Estimated by a model fitted to DFT

formula & symmetry & case & functional & remark & (+/0) thermodynamic transition level above the valence band edge [eV] \\
\hline
o-hafnium(IV) oxide & No. 29 & Ba_Hf-Mnᵢ pair & ML-predicted HSE06 & shallow levels aren't counted & 2.63 \\